Crystal	Symmetry	System	Method	Remark	Result
elpasolite HoKRb₂F₆	Fm3̄m, No. 225	-	ML-r2SCAN	-	mh 6.8 mₑ
Sb3Ta on amorphous HfSiO4	-	-	ML-r2SCAN	a learned potential made the glass	unrelaxed work of adhesion 0.16 J m⁻²
TiIr gate on amorphous alumina	-	-	ML-r2SCAN	a learned potential made the glass; this method failed a lab check	effective workfunction Φ_eff 4.04 eV
TiONH	I4/m	(101) surface	ML-r2SCAN+rVV10	-	IP 6.14 eV
Ta₂Se on top of silicon(111), with interfacial Ti	-	-	ML-r2SCAN	-	energy per unit interface area 0.07 J m⁻²
orthorhombic trinickel boride	Pnma, No. 62	B and Ni on each other's sites, charge: 0	ML-r2SCAN	-	E_f (close antisite pair) 3.00 eV
monoclinic C₁₄H₁₂O₄S	Cc, No. 9	-	ML-r2SCAN	-	ε∞ 2.89
SrWO4	I41/a	(101) surface, from the bulk band edges	ML-r2SCAN	-	IP 6.13 eV
iridium(111)/magnesium tungstate (1̄11) interface	-	-	ML-r2SCAN+rVV10 with HSE06 band edges	-	n-type SBH 1.30 eV
rhombohedral Au₂La₅	R3̄m, No. 166	-	ML-r2SCAN+rVV10	-	compression modulus 40.6 GPa
rhombohedral Ag₅In₂Al₃Mg₁₀Te₂₀	R3̄, No. 148	at T = 300 K	ML-r2SCAN	-	isotope-pure lattice thermal conductivity (LTC) 1.00 W/(m·K)
Ti₂PTe₂ in bilayer form	-	-	ML-r2SCAN+rVV10	this method failed a lab check	work of separation 0.371 J m⁻²